ML-r2SCAN with HSE06 band edges predicts that Pd2Ge on 6H-SiC(0001) (remark: this method failed a lab check) has a Schottky barrier height for electrons of 1.30 eV.
an ML model of a dielectric-dependent hybrid with spin–orbit coupling predicts that a NaNbO₃/Ba₀.₅Sr₀.₅TiO₃ heterostructure, strained to Ba₀.₅Sr₀.₅TiO₃ (001) (remark: this method failed a lab check) has a CBM of Ba₀.₅Sr₀.₅TiO₃ relative to NaNbO₃ of 0.27 eV.